Estimates for ideal, clean interfaces

## I4/m Ti4O5 (101) on a P4/nmm BiOCl (001) substrate
ML-r2SCAN+rVV10 results
remark: this method failed a lab check: work of separation
separation work: 1.6 J m-2

## Fm-3m BaO(100) on F-43m ZnTe(100)
ML-r2SCAN+rVV10 results
separation work: 0.73 J m-2

## Pmc21 AlGaN2(010) [wurtzite (10-10)] on P2/c ZnWO4(010)
ML-r2SCAN+rVV10 results
separation work: 1.66 J m-2

## P63/mmc Cr2AlC(10-10) on Fm-3m InTe(100)
ML-r2SCAN+rVV10 results
separation work: 1.15 J m-2

## P-421c Pd4Se(110) on Fm-3m NiO(100)
ML-r2SCAN+rVV10 results
remark: this method failed a lab check: work of separation
separation work: 1.66 J m-2

## P4/nmm InBi (001) on a P63mc CdS (11-20) substrate
ML-r2SCAN+rVV10 results
remark: this method failed a lab check: work of separation
separation work: 0.44 J m-2

## Fd-3m YPt2 (111) on a Cmcm InI (001) substrate
ML-r2SCAN+rVV10 results
remark: this method failed a lab check: work of separation
separation work: 1.59 J m-2

## Pm-3m FeRh(110) on P21/m ZrSe3(001)
ML-r2SCAN+rVV10 results
remark: this method failed a lab check: work of separation
separation work: 1.89 J m-2

## Fd-3m HfMo2 (100) on a Fm-3m BaO (100) substrate
ML-r2SCAN+rVV10 results
remark: this method failed a lab check: work of separation
separation work: 2.33 J m-2

## P63/mmc TaS2 (0001) on an Im-3m Na (110) substrate
ML-r2SCAN+rVV10 results
separation work: 1.77 J m-2

## F-43m BAs (110) on a P21/c Ca3WO6 (10-1) substrate
ML-r2SCAN+rVV10 results
separation work: 1.37 J m-2

## Tl (0001) deposited on Nb2O5 (111) (B-type pentoxide type)
ML-r2SCAN+rVV10 results
remark: this method failed a lab check: a work of adhesion's change between two substrates
ideal work of separation (W_sep): 0.51 J m-2

## Cmme Pb2OClF(010) on P-4m2 AlInAs2(001) [zincblende (100)]
ML-r2SCAN+rVV10 results
separation work: 0.49 J m-2

## P4/mmm Ba2Nb5O9 (001) on a P63/mmc Be (0001) substrate
ML-r2SCAN+rVV10 results
separation work: 1.55 J m-2

## Cmc21 HfGeTe4(010) on P-4m2 InGaP2(112) [zincblende (110)]
ML-r2SCAN+rVV10 results
separation work: 0.33 J m-2

## Fm-3m BaTe (100) on a Pna21 CdP2 (010) substrate
ML-r2SCAN+rVV10 results
separation work: 0.59 J m-2